Mg5ZnIn4Ga3Ag4 [Cmcm, orthorhombic]
functional: ML-r2SCAN meta-GGA
estimated electronic band gap: 0.00 eV

Ti9In3C2 [P-3m1, trigonal]
functional: ML-r2SCAN meta-GGA
shear modulus G: 70 GPa

Sr2Ni2Cu [R-3m, rhombohedral]
functional: ML-HSE06 hybrid DFT
estimated electronic band gap: 0.00 eV

yttrium orthovanadate [I4_1/a, tetragonal], Si substituting for vanadium
functional: ML-HSE06 hybrid DFT
remark: further charges may be stable
(+1/0) charge transition level above the VBM: 0.72 eV

amorphous Si72B19Ba9 oxide
functional: ML-r²SCAN with HSE06's shift
remark: a learned potential made the glass; this method failed a lab check
estimated band gap energy by the Tauc method: 6.99 eV

BaSr2Au8Rh3(112) [C2/m, monoclinic]
functional: ML-r2SCAN meta-GGA
energy of adsorption of HCOO (r²SCAN meta-GGA): -2.60 eV

TiNiC [P-62m, hexagonal]
functional: ML-HSE06 hybrid DFT
estimated electronic band gap: 0.00 eV

amorphous Si49Al35P16 oxide
functional: ML-r2SCAN meta-GGA
remark: a learned potential made the glass
static relative permittivity εr: 4.62